Pnnm RuAs2(010) on Fd-3m ZnRh2O4(110) by ML-r2SCAN+rVV10 with HSE06 band edges => band offset VBM(film) − VBM(substrate) 0.4 eV